ML estimates for real and hypothetical materials (not calculations)

## Cs4GeO4 in Cmcm, Cl on O's site
ML-DFT-HSE06 results
remark: further charges may be stable
trap level E_t − E_v (0/+): 3.29 eV

## Na3Be2Ga3S8 in P-4, No. 81
ML-DFT-r2SCAN results
electronic dielectric permittivity ε_el (r2SCAN meta-GGA): 4.47

## Ca3MnFe15N6 in Ama2, No. 40
ML-DFT-PBEsol results
compression modulus: 167 GPa

## Ca2La2Mg17Sc11Ge8 in P-3m1, No. 164
ML-DFT-r2SCAN results
modulus of rigidity (G): 35.7 GPa

## CaUO4 in P-1, No. 2
ML-DFT-r2SCAN results
remark: without LO-TO splitting
ω_max(Γ): 773 cm⁻¹

## LiSr2BiSe in P6_3/mmc, No. 194
ML-r²SCAN+rVV10, averaged at 300 K results
average effective mass of holes: 0.41 mₑ

## Ta3CrAl2C in Fd-3m, No. 227
ML-DFT-r2SCAN results
plasma frequency: 1.83 eV

## Fr3Gd3Ti2MnS12 in Pmn2_1, No. 31
ML-r²SCAN+rVV10 results
hole effective mass: 1.72 mₑ

## amorphous SiO2/HfO2 with an oxide layer of 75% Ti and 25% B
ML-DFT-r2SCAN results
remark: a learned potential made the glass; this method failed a lab check; the HfO2 is largely crystalline
V_th shift: -0.097 V

## ScTiSbO6 in P2_1/c, No. 14
ML-DFT-HSE06 results
estimated band-gap energy: 4.32 eV

## Ca4Ti7Ir14O45 in P-421m, (101) surface
ML-DFT-r2SCAN results
work function Φ: 5.25 eV

## a-Ge0.35Sb0.21Se0.44
ML-r²SCAN+D3 results
remark: a learned potential made the glass
estimated band gap excluding tail states: 1.22 eV